Within ML-r2SCAN+rVV10, cubic RuAl(111) covered by tetragonal Zr₂Si(101) (remark: this method failed a lab check) is found to have a work of separation of 5.08 J/m².

trigonal BaMg₂P₂(0001) covered by tetragonal SnO₂(100) was studied in ML-r2SCAN+rVV10 (remark: this method failed a lab check), where its work of separation equals 1.12 J/m².

Within ML-r2SCAN+rVV10, cubic KCl(100) covered by cubic ZnS(100) (remark: this method failed a lab check) is found to have a work of separation of 0.44 J/m².

tetragonal CuAlSe₂(101) covered by orthorhombic Bi₂TeO₆(110), coincidence cell 2 was studied in ML-r2SCAN+rVV10 (remark: this method failed a lab check), where its work of separation equals 1.48 J/m².

Within ML-r2SCAN+rVV10, orthorhombic Zn₂SnO₄(010) [spinel (110)] covered by hexagonal BN(0001) (remark: this method failed a lab check) is found to have a work of separation of 0.52 J/m².

Within ML-r2SCAN+rVV10, P21 Te2O5(001) on Cmc21 Bi2GeO5(100) (remark: this method failed a lab check) is found to have a work of separation of 1.30 J/m².

cubic Rh₂P(100) covered by orthorhombic Pd₃S(110), coincidence cell 4 was studied in ML-r2SCAN+rVV10 (remark: this method failed a lab check), where its work of separation equals 3.58 J/m².

cubic K₂PtCl₆(100) covered by cubic K₂O(110) was studied in ML-r2SCAN+rVV10 (remark: this method failed a lab check), where its work of separation equals 0.44 J/m².

monoclinic As₂Se₃(010) covered by rhombohedral ZnPtF₆(011̄2) was studied in ML-r2SCAN+rVV10 (remark: this method failed a lab check), where its work of separation equals 0.27 J/m².

cubic Rb₂O(100) covered by cubic MgAg(111) was studied in ML-r2SCAN+rVV10 (remark: this method failed a lab check), where its work of separation equals 0.47 J/m².

Within ML-r2SCAN+rVV10, cubic PbTe(100) covered by tetragonal InGaP₂(001) [zincblende (100)] (remark: this method failed a lab check) is found to have a work of separation of 0.63 J/m².

Within ML-r2SCAN+rVV10, tetragonal MnGa(001) covered by tetragonal FePt(001) (remark: this method failed a lab check) is found to have a work of separation of 4.87 J/m².

cubic BeTe(110) covered by hexagonal Ru(101̄0) was studied in ML-r2SCAN+rVV10 (remark: this method failed a lab check), where its work of separation equals 2.19 J/m².

Within ML-r2SCAN+rVV10, I41md NbP(001) on Pnma BaH2(001) (remark: this method failed a lab check) is found to have a work of separation of 1.71 J/m².

Within ML-r2SCAN+rVV10, R-3m Sr3P2O8(01-12) on P-3m1 Nd2O3(01-11) (remark: this method failed a lab check) is found to have a work of separation of 1.05 J/m².

P63/mmc InGaO3(11-20) on P21/m TiS3(001) was studied in ML-r2SCAN+rVV10 (remark: this method failed a lab check), where its work of separation equals 0.45 J/m².

P42/mnm MgF2(100) on I4/mmm Ca2ZnN2(001) was studied in ML-r2SCAN+rVV10 (remark: this method failed a lab check), where its work of separation equals 0.42 J/m².

Within ML-r2SCAN+rVV10, P63mc ZnO(11-20) on P-3m1 SrMg2N2(0001) (remark: this method failed a lab check) is found to have a work of separation of 1.86 J/m².

orthorhombic Ca₂Ga₂O₅(010) covered by rhombohedral Ti₈C₅(011̄2) was studied in ML-r2SCAN+rVV10 (remark: this method failed a lab check), where its work of separation equals 2.59 J/m².

Within ML-r2SCAN+rVV10, Im-3m Li(100) on R-3c InF3(10-14) (remark: this method failed a lab check) is found to have a work of separation of 3.39 J/m².

orthorhombic Ta₅B₆(010) covered by hexagonal Ti₂AlN(0001) was studied in ML-r2SCAN+rVV10 (remark: this method failed a lab check), where its work of separation equals 5.99 J/m².

cubic Ba₂MgWO₆(110) covered by tetragonal NbP(001), coincidence cell 2 was studied in ML-r2SCAN+rVV10 (remark: this method failed a lab check), where its work of separation equals 1.98 J/m².

Within ML-r2SCAN+rVV10, cubic SiC₂N₄(100) covered by hexagonal Nb₂AlC(0001) (remark: this method failed a lab check) is found to have a work of separation of 2.66 J/m².

Within ML-r2SCAN+rVV10, P-6m2 TaN(11-20) on F-43m ZnSe(110) (remark: this method failed a lab check) is found to have a work of separation of 1.75 J/m².

Within ML-r2SCAN+rVV10, cubic Cu(111) covered by tetragonal NiF₂(100), coincidence cell 2 (remark: this method failed a lab check) is found to have a work of separation of 1.00 J/m².

Within ML-r2SCAN+rVV10, P63mc PbI2(0001) [4H polytype] on Fm-3m GeTe(111) (remark: this method failed a lab check) is found to have a work of separation of 0.23 J/m².

Within ML-r2SCAN+rVV10, cubic KMgF₃(100) covered by trigonal HfS₂(0001) (remark: this method failed a lab check) is found to have a work of separation of 0.30 J/m².

cubic PbSe(100) covered by trigonal MgBe₂N₂(101̄1) was studied in ML-r2SCAN+rVV10 (remark: this method failed a lab check), where its work of separation equals 0.51 J/m².

tetragonal Sr₄P₂O(001) covered by rhombohedral SnSb₂Te₄(0001) was studied in ML-r2SCAN+rVV10 (remark: this method failed a lab check), where its work of separation equals 0.52 J/m².

Within ML-r2SCAN+rVV10, rhombohedral NiS(112̄0) covered by hexagonal Zn(0001) (remark: this method failed a lab check) is found to have a work of separation of 1.19 J/m².

hexagonal NiAs(101̄1) covered by cubic Ir(111), coincidence cell 3 was studied in ML-r2SCAN+rVV10 (remark: this method failed a lab check), where its work of separation equals 3.34 J/m².

I4/mmm Ca4P2O(001) on P-6m2 InSe(0001) was studied in ML-r2SCAN+rVV10 (remark: this method failed a lab check), where its work of separation equals 0.40 J/m².